Surrogate-model predictions for known or invented materials (not calculations).

Ru$_3$Si$_4$Zn$_2$ (C2/m) | ML-r2SCAN | elastic constant (C13) 116 GPa
Al$_4$ThZn$_4$ (I4$_1$/acd) | ML-r2SCAN | elastic constant (C13) 65 GPa
Ca4PPt (C2/c) | ML-r2SCAN | elastic constant (C13) 24 GPa
Dy3Cr4N2O15 (Pnma) | ML-r²SCAN+U | elastic constant (C13) 92 GPa
Ag$_2$Ir$_2$Rh$_3$ (P-1) | ML-r2SCAN | elastic constant (C13) 141 GPa
Ca$_2$K$_2$PSb (P4mm) | ML-r²SCAN+rVV10 | elastic constant (C13) 15 GPa
As$_9$Ca$_2$Fe$_{10}$Sc$_5$ (P4mm) | ML-r²SCAN+rVV10 | elastic constant (C13) 58 GPa
C$_2$La$_2$O$_7$ (P321) | ML-r²SCAN+U | elastic constant (C13) 69 GPa
B$_2$CPt$_2$Tm (I4/mmm) | ML-r2SCAN | elastic constant (C13) 153 GPa
MgO$_4$Ru$_5$ (P4/mmm) | ML-r2SCAN | elastic constant (C13) 139 GPa
Te$_4$VZn$_2$ (Imma) | ML-r²SCAN+U | elastic constant (C13) 38 GPa
AsBiSb$_2$Sc$_4$ (P2/m) | ML-r2SCAN | elastic constant (C13) 54 GPa
CeCuO$_3$ (Pnma) | ML-r2SCAN | elastic constant (C13) 112 GPa
MnZnGaCuTe5Pt (R3m) | ML-r²SCAN+rVV10 | elastic constant (C13) 42 GPa
K2Mg(CO3)2·4H2O (P21/c) | ML-r²SCAN+rVV10 | elastic constant (C13) 25 GPa
C$_{14}$H$_{20}$CoN$_{18}$S$_2$ (P-1) | ML-r²SCAN+rVV10 | elastic constant (C13) 13 GPa
AgHfSi (C2/m) | ML-r2SCAN | elastic constant (C13) 87 GPa
Ni$_5$PZr (P4/mmm) | ML-r2SCAN | elastic constant (C13) 151 GPa
Bi$_2$LaNi$_3$ (P4/mmm) | ML-r2SCAN | elastic constant (C13) 65 GPa
La$_2$O$_6$PtSr (R-3) | ML-r2SCAN | elastic constant (C13) 87 GPa
PdPt$_3$Sr$_2$Y$_2$ (P3m1) | ML-r2SCAN | elastic constant (C13) 49 GPa
Ba$_6$Pt$_2$Si (C2/m) | ML-r²SCAN+rVV10 | elastic constant (C13) 8 GPa
B$_2$RhY (P4$_1$) | ML-r2SCAN | elastic constant (C13) 123 GPa
Sc3Co23Ni7Sn4Rh28 (C2/m) | ML-r2SCAN | elastic constant (C13) 140 GPa